crystal & symmetry & functional & remark & result \\
\hline
BaS(100) on hexagonal NbN(10-10) & - & ML-r²SCAN+rVV10 & this method failed a lab check & work of separation 0.57 J/m² \\
tetragonal Li10O9Zn4 & P4_2/nmc & ML-r2SCAN & - & electronic permittivity by r2SCAN 3.27 \\